Properties predicted by machine learning (not calculations):

Compound; Space group; Theory; Predicted band gap with SOC [eV]
Ru2PbI8; P-1; ML-r²SCAN+U+rVV10; 0.37